Machine-learning estimates, not calculations

Q: What does ML-estimated HSE06 give for the silicon-vacancy pair (Si_O–v_O) in m-hafnia (remark: shallow levels aren't counted)?
A: The transition level above valence band (+2/0) is 2.83 eV.